These calculated values have been blurred a little, so none is exact

compound	symmetry	system	method	remark	result
wurtzite AlN	P63mc	nearest-neighbour configuration of Li occupying one Al site and the Hf_Al substitutional defect	approximate HSE06	-	thermodynamic charge transition level (0/-1) from the valence band 1.15 eV
wurtzite ZnO	-	nearest-neighbor pair of a Zn_i interstitial and a N_O substitution	approximate HSE06	-	transition level above valence band (+2/+1) -0.08 eV
o-HfO2	Pca21	C on O's site next to Sr on Hf's site	approximate HSE06	-	thermodynamic +1/0 level above the valence band 2.91 eV
monoclinic ZrO2	-	La on Zr's site next to a vacancy of O	approximate HSE06	-	transition level above valence band (0/-1) 4.96 eV
hexagonal La2O3	-	Al on La's site next to N on O's site	approximate HSE06	Al_La–N_O(+5) may not be converged	transition level above valence band (+5/+4) 1.53 eV
wurtzite BeO	-	F on the O sublattice immediately neighbouring a vacancy on the O sublattice	approximate HSE06	F_O–v_O(-2) has rearranged away from the named sites	transition level above valence band (-1/-2) 8.01 eV
rutile TiO2	-	vacancy of O next to a vacancy of Ti	approximate HSE06	sensitive to the host's soft mode; the host may rearrange around v_O–v_Ti(+1)	+1/-2 ionization level above the VBM 1.41 eV
α-Al2O3	-	Zn_Al substitution paired with substitutional zirconium on the aluminum sublattice	approximate HSE06	-	transition level above valence band (+1/0) 0.22 eV
β-SiC	-	complex of the H interstitial and a vacant C site at nearest-neighbour separation	approximate HSE06	the atom fills the vacancy	+3/+1 ionization level above the VBM 0.8 eV
hafnon, HfSiO4	-	F substituting for O next to substitutional Y on the Hf site	approximate HSE06	-	ε(+1/0) above the valence band maximum -0.02 eV
wurtzite GaN	P63mc	Cd replacing a Ga atom next to a Ga atom at an interstitial site	approximate HSE06	-	ε(+2/0) − E_V 2 eV
β-Si3N4	P63/m	substitutional Hf on the Si site and Hf substituting for Si side by side	approximate HSE06	some electrons of Hf_Si–Hf_Si(-3) may be the host's own	ε(-2/-3) − E_V 5.82 eV
antiferrodistortive SrTiO3	-	first-neighbour pair formed by F occupying one O site and the Al_Ti substitutional defect	approximate HSE06	sensitive to the host's soft mode; the perfect host can distort, which the reference lacks	thermodynamic +1/0 level above the valence band 0.17 eV
rock-salt MgO	-	B_Mg substitutional defect directly beside a single H interstitial	approximate HSE06	-	+2/0 thermodynamic level (from VBM) 3.4 eV
Hf0.5Zr0.5O2 in hafnia's polar orthorhombic form, with Hf and Zr in alternate (001) planes	-	W_Hf-Y_Zr complex	approximate HSE06	some electrons of W_Hf–Y_Zr(-5) may be the host's own; some electrons of W_Hf–Y_Zr(-7) may be the host's own; W_Hf–Y_Zr(-7) may not be converged	ε(-5/-7) − E_V 5.56 eV
zinc-blende AlAs	F-43m	O-on-As substitution paired with a single As vacancy at nearest-neighbour distance	approximate HSE06	the host may rearrange around O_As–v_As(+2); O_As–v_As can rearrange into a lower defect; at or just beyond a band edge in HSE06	transition level above valence band (+4/+2) -0.37 eV
diamond cubic Si	Fd-3m	nearest-neighbour pair of the N-on-Si substitution and C occupying one Si site	approximate HSE06	-	ε(0/-1) above the valence band maximum 0.74 eV